We used a machine-learned model to estimate what the named method would give for every value below; these are not calculations or measurements. Some random noise has been added.

The surrogate HSE06 functional places the sequential binding energy (energy with which the preformed neutral cluster holds one further neutral interstitial) for germanium containing an extra Na atom between lattice sites attached to the dopant-decorated vacancy Mg4V at 0.9 eV.
With exchange and correlation described by surrogate HSE06, the pair binding strength (energy by which the neutral pair lies below its separate neutral constituents) for the first-neighbour pair formed by P at a site normally held by Si and the Pd-on-N substitution in orthorhombic Si2N2O is about 4.2 eV.
In surrogate HSE06, the interstitial trapping energy (energy before capture minus energy after, neutral charge states throughout) associated with Al at an interstitial site attached to the vacancy-dopant cluster SbV in Si (Fd-3m) is 5.5 eV.
For one Ru atom in an interstitial position at the boundary between Ge(001) and a film of Pt (remark: an idealized interface), we find the surrogate r2SCAN bulk-to-interface transfer energy (dopant energy at the best interface site minus that in the semiconductor) to be -2.2 eV.
For the Cr_i defect at the junction of ZrGe2 and Si(001) (remark: an idealized interface), surrogate r2SCAN gives the interface segregation energy (referenced to the dopant inside the semiconductor, negative if the best interface site attracts it) as about -1.7 eV.
Modelling an extra vanadium atom between lattice sites directly beside a single Cl interstitial in hexagonal La2O3 with surrogate HSE06, one finds that the pair binding energy (energy of the isolated neutral defects minus that of the neutral pair) is 4.1 eV.
Within the surrogate r2SCAN approximation, the interfacial segregation energy (energy at the preferred interface site, taking the semiconductor interior as zero) for Mg at a site normally held by Si at the interface of Si(001) with an overlayer of YSb (remark: an idealized interface) takes the value -1.98 eV.
Surrogate HSE06 predicts the neutral-state binding energy for substitutional In and a single Li atom replacing Ge in adjacent positions in the germanium lattice to be 1.2 eV.
Property: defect-pair binding energy (all species neutral, positive for attraction); system: the nearest-neighbour pair of the Sb-on-Si substitution and the Al_i defect in Si (Fd-3m); surrogate HSE06 value: 0.04 eV.
Note on the Bi_Ge substitutional defect in the interfacial region of TaGe2/Ge(111) (remark: an idealized interface): segregation energy (best interface site versus semiconductor bulk, negative values favour pile-up) with surrogate r2SCAN is -1.4 eV.
The surrogate r2SCAN result for the relaxed work of adhesion of the TiAl(101)-on-anti-CdI2-type Ta2C(01-12) interface carrying C at 0.62 monolayer coverage (remark: not checked against measurements) is 3.2 J/m2.
Surrogate HSE06 predicts the defect-defect binding energy for a single Ti interstitial paired with Ag occupying one Si site at nearest-neighbour distance in silicon (remark: all defects neutral) to be 2.2 eV.
The interfacial work of separation that surrogate r2SCAN assigns to Re(0001)/NbN(001) (rock salt structure) with 7.2 Cl atoms per square nanometre between film and substrate (remark: not checked against measurements) is 0.50 J/m².
In the case of the Cu interstitial immediately neighbouring the Mg-on-Si substitution in ZrSiO4 (I41/amd), the neutral-pair binding energy from surrogate HSE06 is 5.8 eV.
